{"formula": "AsCuH4O4Sb", "sg": "P1", "xc": "ML-r2SCAN+rVV10", "formation energy from the elements [eV per atom]": -0.85}
{"formula": "KNbO3/PbSnO3 on K0.5Na0.5TaO3(001)", "xc": "an ML model of a dielectric-dependent hybrid with spin–orbit coupling", "remark": "this method failed a lab check", "conduction band step from KNbO3 to PbSnO3 [eV]": 0.72}